A fitted model's guesses for real and hypothetical materials

At the ML-r2SCAN+rVV10 with HSE06 band edges level, a MAX-phase Ti2GaN(10-10)/orthorhombic SrGa2Te4(010) Schottky contact (remark: this method failed a lab check) shows a φ_Bn of -0.10 eV. At the ML-r2SCAN level, HfTi2Mn4In4FeIr4 [P1] shows a bulk modulus B_0 of 144 GPa. According to ML-r2SCAN+rVV10 with HSE06 band edges, a cubic Laves phase LuIr2(111)/orthorhombic Ag3AsS4(010) Schottky contact (remark: this method failed a lab check) has a φ_Bn of 0.58 eV. According to ML-r2SCAN+U, Tl2VAgO4 [I-4m2] has a modulus of rigidity of 12.7 GPa. At the ML-r2SCAN level, the (130) surface of Lu2Ni9Al [Cmmm] shows a surface formation energy of 2.16 J/m². According to ML-r2SCAN+rVV10, Cs2PdSe8 [I4_1/acd] has a CBM effective mass of 1.04 m_e. At the ML model of a dielectric-dependent hybrid with spin–orbit coupling level, a Ca0.5Pb0.5TiO3/K0.5Na0.5SbO3 heterostructure on a (001) Na0.5Ag0.5NbO3 substrate (remark: this method failed a lab check) shows a CBO (K0.5Na0.5SbO3 − Ca0.5Pb0.5TiO3) of -1.74 eV. At the ML-r2SCAN level, Na4Ti15WN20 [P4/m] shows an E_f of -1.57 eV per atom. According to ML-r2SCAN, ScAl2Cu4Pd16Pt5 [Pm] has an E_f of -0.37 eV per atom. At the ML-r2SCAN+rVV10 level, the MgSiTe3 (10-11) surface [P-31m] shows a surface formation energy of 0.30 J/m². At the ML-r2SCAN+rVV10 with HSE06 band edges level, Hf(10-10)/MoSe2 monolayer (remark: this method failed a lab check) shows a φ_Bn of 0.87 eV. At the ML-r2SCAN+rVV10 with HSE06 band edges level, Pbcn W2C(010) on P63mc CdBr2(0001) (remark: this method failed a lab check) shows a φ_Bn of 0.19 eV. At the ML-PBEsol with spin–orbit coupling level, Ta5As4 [I4/m] shows a bulk resistivity at room temperature of 48 μΩ-cm. At the ML-r2SCAN+U+rVV10 level, Ca4Ni4Bi4N5O15 [P-1] (evaluated at temperature T = 300 K) shows an isotopically pure lattice thermal conductivity of 1.92 W m-1 K-1. At the ML-r2SCAN level, the dilute limit of Zr doping in fcc platinum shows an enthalpy of solution from the pure element of -4.37 eV. At the ML model of a dielectric-dependent hybrid with spin–orbit coupling level, a NaSbO3/BiGaO3 heterostructure on a (001) SrSnO3 substrate (remark: this method failed a lab check) shows a CBO (BiGaO3 − NaSbO3) of 1.64 eV. According to ML-r2SCAN with HSE06 band edges, Zn replacing C in C5H6N3Br [P-1] (remark: further charges may be stable) has an E(0/-) - E_VBM of 2.83 eV. According to ML-r2SCAN, the crystalline OsMo/amorphous Al2O3 interface, with 2 interfacial O atoms per nm² (remark: a learned potential made the glass; this method failed a lab check) has an effective work function (EWF) of 4.68 eV. According to ML-r2SCAN, a-W0.8Mo0.08B0.12 (remark: a learned potential made the glass; the modulus is about 15% above a fully relaxed glass's) has a tensile modulus of 239 GPa. According to ML-r2SCAN, TaNi2Ga on CdZnTe2(110) has an interfacial energy σ of 0.96 J/m². At the ML-r2SCAN with HSE06 band edges level, a NbO contact on ZnTe(001) (remark: this method failed a lab check) shows a φ_Bn of 1.44 eV. At the ML-PBEsol level, the (100) surface of Ba4Ga(CN2)N3 [P21/c] shows a VBM depth below vacuum of 2.35 eV. According to ML-HSE06 with spin–orbit coupling, In0.125Al0.875As/AlAs on InP(001) (remark: this method failed a lab check) has a CBO (AlAs − In0.125Al0.875As) of -0.09 eV. According to ML-r2SCAN+rVV10, non-crystalline Hf0.51Pb0.49O1.51 (remark: a learned potential made the glass) has a volumetric mass density of 8.77 g cm⁻³. At the ML-r2SCAN level, a neutral N vacancy in Ti9Ge2N8 [P-3m1] (N-rich) shows a formation energy of 2.50 eV. At the ML-r2SCAN level, a Pd2Ge contact on AlN(0001) shows an interfacial energy σ of 2.29 J/m². According to ML-r2SCAN, CuGa3 [P2_1/m] has a Drude plasma energy ħΩ_p of 7.48 eV. According to ML-r2SCAN, amorphous Ta54Y28Si18 oxide (remark: a learned potential made the glass) has a total dielectric constant (electronic + ionic) of 15.1. According to ML-r2SCAN, Cr2Pd2Pt [Pbcn] has a modulus of rigidity of 77 GPa. At the ML-PBEsol level, BaPtCuGa5 [Imm2] shows an E_f of -0.48 eV per atom. At the ML-r2SCAN+rVV10 level, AlVCl3 [R-3] shows a modulus of rigidity of 9.7 GPa. According to ML-r2SCAN and r2SCAN+rVV10, Ba2CrS4 [Pnma] has a static dielectric constant of 17.0.